Output of a DFT surrogate for real and hypothetical materials (not simulated directly).

orthorhombic TiGe₂(010)/cubic ZnS(110) stack by ML-r²SCAN+rVV10 with HSE06 band edges (remark: this method failed a lab check) → electron barrier 1.4 eV
Zr₅Ga₄ (P4₁2₁2), Ga/Zr site exchange, charge: 0 by ML-r²SCAN → energy to exchange two nearby atoms 2.6 eV
Na₁₅Sc₂Se₃ (R3̄m) by ML-r²SCAN → bulk modulus 11 GPa
YMn₆Al₆ (Imm2) by ML-r²SCAN → plasma frequency 1.7 eV
amorphous SiO2/HfO2 with an oxide layer of 75% Ca and 25% V by ML-r²SCAN (remark: a learned potential made the glass; this method failed a lab check; the HfO2 is largely crystalline) → threshold shift -0.66 V
LaY₀.₇₅Al₀.₂₅O₃/Bi₀.₅La₀.₅InO₃ heterojunction, strained to SrSnO₃ (001) by an ML model of a dielectric-dependent hybrid + spin-orbit coupling (remark: this method failed a lab check) → electron barrier from the first layer into the second -2.0 eV
BaAl₂O(BO₃)₂ (R32), barium-site holmium by ML-r²SCAN with HSE06 band edges (remark: further charges may be stable; 4f levels left out) → transition level above valence band (0/-1) 5.8 eV
VMnNiCu (Pmmm), (111) surface by ML-r²SCAN → work function 4.7 eV
Pb(111) on LaAlO3(10−10) (rhombohedral perovskite structure) by ML-r²SCAN+rVV10 with HSE06 band edges → electron barrier 1.6 eV
Sr₂GdMoO₆ (P2₁/c) by ML-r²SCAN → bulk modulus 143 GPa
amorphous Mg-Y-Si-O (cation ratio Mg:Y:Si = 66:29:5) by ML-HSE (remark: a learned potential made the glass) → predicted gap with tail states 4.7 eV
largely disordered LuNb gate electrode on amorphous HfSiO₄ by ML-r²SCAN (remark: a learned potential made the glass) → unrelaxed work of separation 3.6 J/m²
TiRh3 on AlN(000-1) by ML-r²SCAN → interface energy 2.0 J/m²
Sr₄Pt₃Ga (Pmm2) by ML-r²SCAN → phonon-limited resistivity at 300 K 34 μΩ cm
amorphous Si₃₁.₄B₆.₉O₃₈.₉N₂₂.₈ by ML-r²SCAN+rVV10 (remark: a learned potential made the glass) → formation energy -2.1 eV/atom
BaNi gate electrode on amorphous SiO₂ by ML-r²SCAN (remark: a learned potential made the glass; this method failed a lab check) → effective work function 2.8 eV
Na₃Se(101̄7) (R3̄m) by ML-r²SCAN+rVV10 → work function 2.5 eV
MgSc₅Pd₂W₃N₈ (Pmm2) by ML-r²SCAN+rVV10 → energy of formation -1.4 eV/atom
VO(AsO₄)·2H₂O (Pc) by ML-r²SCAN → electronic permittivity by r2SCAN 3.4
amorphous Si₁₇.₂Ti₉.₆Ta₄.₈Y₂.₇O₅₇.₈N₇.₉ by ML-r²SCAN (remark: a learned potential made the glass) → formation energy -2.8 eV/atom
MgCdO₂ (P3m1) by ML-GGA-PBEsol → energy of formation -1.8 eV/atom
CaNiGa (Pnma) by ML-r²SCAN → plasma frequency 3.8 eV
BiCrTiF₆ (Pmma) by ML-r²SCAN+U and HSE06 → electronic permittivity 2.9
Hf₂₈Sb₁₂B₂C₂₁ (P3̄) by ML-r²SCAN → energy of formation -0.9 eV/atom